Estimated by a model fitted to DFT

crystal  functional  remark  work of interfacial separation [J/m²]
W2B(001) on a RuAl(100) substrate  estimated r²SCAN+rVV10  -  6.29
I4/mcm CuAl2(101) on I4/mmm Gd2BiO2(001)  estimated r²SCAN+rVV10  -  2.02
Zr3AlN(001) on an YZn(111) substrate  estimated r²SCAN+rVV10  -  2.65
P63/mmc La(0001) on F-43m ZnS(100)  estimated r²SCAN+rVV10  this method failed a lab check: work of separation  2.34